Crystal	Theory	Interface energy [J/m²]
W/AlN(10-10)	ML-DFT-r2SCAN	3.26